These calculated values have been blurred a little, so none is exact.

The approximate r2SCAN+rVV10 with HSE06 band edges Schottky barrier to the valence band for the NbP (001) (I41md)/AlGaAs2 (100) (P-4m2) [zincblende (110)] contact (remark: this method failed a lab check: a barrier's change between two metals on one substrate) is 0.31 eV.
If you need the valence-band offset ΔEv (barrier for holes from the semiconductor into the insulator) for GaN with an a-Tm0.6Al0.4O1.5 overlayer (remark: a learned potential made the glass; 4f levels left out), approximate r2SCAN with hybrid band edges gives 1.01 eV.
For the Schottky barrier to the valence band for Pm-3m LuPd(111) on Pnma SrCaGe(001) (remark: this method failed a lab check: a barrier's change between two metals on one substrate), the approximate r2SCAN+rVV10 with HSE06 band edges value is 0.14 eV.
What does approximate r2SCAN+rVV10 with HSE06 band edges give for the Schottky barrier to the valence band of the TmIn3 (110) (Pm-3m)/LaCrO3 (100) (Pnma) contact (remark: this method failed a lab check: a barrier's change between two metals on one substrate; 4f levels left out)? 2.8 eV.
The approximate r2SCAN with HSE06 band edges data give the Schottky barrier to the valence band for the Ti2AlN/Si (001) contact (remark: this method failed its lab check) as about 0.3 eV.
Turning to the ScPd2Ga/N-terminated diamond (110) contact (remark: this method failed its lab check), the approximate r2SCAN with HSE06 band edges Schottky barrier to the valence band amounts to 2.60 eV.
We consider the TiAl3 (112) (I4/mmm)/Y2O3 (110) (Ia-3) contact (remark: this method failed a lab check: a barrier's change between two metals on one substrate), for which the approximate r2SCAN+rVV10 with HSE06 band edges Schottky barrier to the valence band is about 3.64 eV.
Q: What is the approximate r2SCAN with HSE06 band edges Schottky barrier to the valence band for NiGe on Ga2AsSb(001) (remark: this method failed a lab check: a barrier's change between two contacts on one III–V crystal; this method failed a lab check: a barrier's change between two nitrides or other such compounds on Si or Ge)? A: about -0.06 eV.
The entry for an In (001) contact to ML WSSe (S side down) (remark: this method failed a lab check: a barrier's change between two contacts, against spectra) records the approximate r2SCAN+rVV10 with HSE06 band edges Schottky barrier to the valence band as about 1.7 eV.
The approximate r2SCAN with HSE06 band edges prediction for the Schottky barrier to the valence band of RhPb on 6H-SiC(000-1) (remark: this method failed its lab check) is 2.39 eV.
Here the Schottky barrier to the valence band for the Ni3Ga/6H-SiC (000-1) contact (remark: this method failed its lab check) is given by approximate r2SCAN with HSE06 band edges as 1.8 eV.
Applied to the RhSi/ZnSe (001) contact (remark: this method failed a lab check: a barrier's change between two contacts on one III–V crystal; this method failed a lab check: a barrier's change between two nitrides or other such compounds on Si or Ge), approximate r2SCAN with HSE06 band edges gives the Schottky barrier to the valence band as about 0.57 eV.
